Within ML-r2SCAN+rVV10, LuAu2B [P6222] is found to have a volume per atom of 16.5 Å³/atom.
Within ML-DFT-r2SCAN, Y$_4$Zr$_3$Ta$_4$C$_8$ [#12] is found to have a volume per atom of 15.8 Å³/atom.
AgSn$_2$InSe$_4$ [#1] was studied in ML-r2SCAN+rVV10, where its volume per atom equals 27.6 Å³/atom.
Ag16Zn8TaSi7O32 [P1] was studied in ML-r2SCANh, where its volume per atom equals 13.0 Å³/atom.
K2Cr2O7 [C2/c] was studied in ML-DFT-HSE06, where its volume per atom equals 16.9 Å³/atom.
Within ML-DFT-r2SCAN, La$_4$Cu$_3$Sb$_8$ [#121] is found to have a volume per atom of 26.2 Å³/atom.
CuLuO$_4$ [#166] was studied in ML-r2SCAN+rVV10, where its volume per atom equals 10.8 Å³/atom.
Within ML-DFT-r2SCAN, CuMg$_8$Zn$_6$InTe$_{16}$ [#121] is found to have a volume per atom of 31.7 Å³/atom.
Within ML-DFT-r2SCAN, NbCNiRu [#47] is found to have a volume per atom of 11.9 Å³/atom.
Ni2Cu3Au4 [I4/mmm] was studied in ML-DFT-r2SCAN, where its volume per atom equals 13.8 Å³/atom.
Within ML-DFT-r2SCAN, PdAg$_2$Zn$_4$ [#65] is found to have a volume per atom of 15.9 Å³/atom.
PbIn$_2$O$_4$ [#74] was studied in ML-DFT-r2SCAN, where its volume per atom equals 15.1 Å³/atom.